Machine-learning estimates, not calculations

Calculations on CuCl(110) with an InN(10-10) overlayer with ML-r2SCAN+rVV10 yield a work of separation of 0.93 J/m^2.
Calculations on Hf5Te4(110) with a CoGe(001) overlayer with ML-r2SCAN+rVV10 yield a work of separation of 2.32 J/m^2.
With ML-r2SCAN+rVV10, we obtain for Cmcm HfTe5(021) on Pm-3m LaSn3(110) a work of separation of 1.04 J/m^2.
Calculations on F-43m CdS(110) on I4/mmm Nd2O2Te(103) with ML-r2SCAN+rVV10 yield a work of separation of 0.72 J/m^2.
Calculations on PdSe2(001) with a NiAs(10-10) overlayer with ML-r2SCAN+rVV10 (remark: this method failed a lab check: work of separation) yield a work of separation of 0.45 J/m^2.
With ML-r2SCAN+rVV10, we obtain for Pnnm CrB4(001) on Fm-3m Pd(100) a work of separation of 4.52 J/m^2.
With ML-r2SCAN+rVV10, we obtain for Ra(100) with a Tm(0001) overlayer a work of separation of 1.12 J/m^2.
With ML-r2SCAN+rVV10, we obtain for WB(001) with a Ti(10-10) overlayer a work of separation of 5.22 J/m^2.
Calculations on ScRh3(110) with a TiTc(110) overlayer with ML-r2SCAN+rVV10 yield a work of separation of 4.76 J/m^2.
Calculations on Pmmn RuB2(100) on R-3c Ba3W2O9(01-12) with ML-r2SCAN+rVV10 (remark: this method failed a lab check: work of separation) yield a work of separation of 0.91 J/m^2.
Calculations on MgGeAs2(110) with a Na(100) overlayer with ML-r2SCAN+rVV10 (remark: this method failed a lab check: work of separation) yield a work of separation of 1.17 J/m^2.
Calculations on InAs(110) with a NdPt2(110) overlayer with ML-r2SCAN+rVV10 (remark: this method failed a lab check: work of separation) yield a work of separation of 1.78 J/m^2.
With ML-r2SCAN+rVV10, we obtain for P42/mnm CrO2(101) on Pmmn TaNi3(100) a work of separation of 3.3 J/m^2.
Calculations on P6222 NbSi2(10-10) on I4/mcm W5Si3(100) with ML-r2SCAN+rVV10 yield a work of separation of 3.38 J/m^2.
With ML-r2SCAN+rVV10, we obtain for Fm-3m Rh(111) on P63/mcm Ti5Si3(0001) a work of separation of 5.76 J/m^2.
With ML-r2SCAN+rVV10, we obtain for NbB(001) with a cubic TaN(100) overlayer a work of separation of 3.8 J/m^2.